Properties predicted by machine learning for possibly hypothetical materials (not first-principles results).

crystal; theory; remark; result
Al(111) contact on Sc₂Si₂O₇(010); ML-r²SCAN+rVV10 with HSE06 band edges; this method failed a lab check; electron barrier 1.66 eV
amorphous La-Ba-O (cation ratio La:Ba = 85:15); ML-r²SCAN+rVV10; a learned potential made the glass; formation energy -3.53 eV/atom